Estimates for ideal, clean interfaces

estimated r2SCAN+rVV10 predicts that Fm-3m rubidium hexachlorotellurate (110) on Fd-3m germanium(110) has an ideal work of separation of 0.58 J/m2.
estimated r2SCAN+rVV10 gives Pa-3 ZnSe2(110) on P42/mnm GeO2(110) an ideal work of separation of 0.97 J/m2.